# Estimates from a network trained on simulations for known or invented materials

When the (011) surface of C14H14AgClN4O4 in P-1 (from the bulk band edges) is calculated with ML-r2SCAN+rVV10, the E_vac − E_VBM is 5.45 eV.
When the (11-20) surface of Nd3PS3 in R3c (from the bulk band edges) is calculated with ML-r²SCAN (remark: 4f levels left out), the E_vac − E_VBM is 4.42 eV.
When the (100) facet of ZnInAl2AsSe4 in P1, No. 1 (from the bulk band edges) is calculated with ML-HSE06, the E_vac − E_VBM is 6.64 eV.
We ran ML-r²SCAN on the (100) facet of Ba3AlN3 in P-1, No. 2 (from the bulk band edges) and found that its E_vac − E_VBM is 1.72 eV.
We ran ML-r²SCAN on the (010) facet of CsAs5S8 in Cm, No. 8 (from the bulk band edges) and found that its E_vac − E_VBM is 5.42 eV.
When the (105) facet of CuZnO2 in P4_2/mmc, No. 131 (from the bulk band edges) is calculated with ML-r²SCAN, the E_vac − E_VBM is 5.51 eV.
We ran ML-HSE06 on the (111) facet of Ca3GeS4 in Fmm2, No. 42 (from the bulk band edges) and found that its E_vac − E_VBM is 4.67 eV.
When the (20-1) facet of Rb2USb2Se6 in C2/m, No. 12 (from the bulk band edges) is calculated with ML-HSE06, the E_vac − E_VBM is 4.69 eV.
When the (100) surface of Sr2Ge in Pnma (from the bulk band edges) is calculated with ML-r²SCAN, the E_vac − E_VBM is 2.24 eV.
When the (100) surface of C5H9FN2O3 in P212121 (from the bulk band edges) is calculated with ML-HSE06, the E_vac − E_VBM is 7.23 eV.
When the (010) facet of Li3CuS2 in Ibam, No. 72 (from the bulk band edges) is calculated with ML-HSE06, the E_vac − E_VBM is 4.69 eV.
We ran ML-r²SCAN on the (10-12) surface of Mg4Nb2O9 in P63/m (from the bulk band edges) and found that its E_vac − E_VBM is 7.47 eV.
We ran ML-HSE06 on the (001) facet of Zn4Ti3O10 in Pbca, No. 61 (from the bulk band edges) and found that its E_vac − E_VBM is 7.25 eV.
When the (100) facet of Ba3MgNb2S9 in I-4m2, No. 119 (from the bulk band edges) is calculated with ML-HSE06, the E_vac − E_VBM is 6.04 eV.
When the (0001) surface of SnO2 in R-3m (from the bulk band edges) is calculated with ML-r2SCAN+rVV10, the E_vac − E_VBM is 8.89 eV.
We ran ML-r2SCAN+rVV10 on the (10-1) surface of CsGdP4O12 in P21/c (from the bulk band edges) and found that its E_vac − E_VBM is 7.85 eV.
We ran ML-HSE06 on the (010) facet of Ag2CdGeSe2S2 in Fmm2, No. 42 (from the bulk band edges) and found that its E_vac − E_VBM is 6.24 eV.
We ran ML-r2SCAN+rVV10 on the (100) surface of AuAlSe2 in P42/m (from the bulk band edges) and found that its E_vac − E_VBM is 6.09 eV.
When the (001) facet of CuGa2Si2N5 in P2_1, No. 4 (from the bulk band edges) is calculated with ML-HSE06, the E_vac − E_VBM is 5.95 eV.
We ran ML-HSE06 on the (110) surface of Ba3Co2O7 in Ccce (from the bulk band edges) and found that its E_vac − E_VBM is 4.82 eV.
When the (210) facet of MnCrNbO6 in P4_2nm, No. 102 (from the bulk band edges) is calculated with ML-r2SCAN+U, the E_vac − E_VBM is 6.75 eV.
When the (11-1) facet of SrTiTeO5 in C2/c, No. 15 (from the bulk band edges) is calculated with ML-HSE06, the E_vac − E_VBM is 5.98 eV.
We ran ML-HSE06 on the (10-1) surface of Li2PCS2 in Cm (from the bulk band edges) and found that its E_vac − E_VBM is 5.92 eV.
We ran ML-HSE06 on the (11-22) facet of LaInSeO6 in P312, No. 149 (from the bulk band edges) and found that its E_vac − E_VBM is 8.07 eV.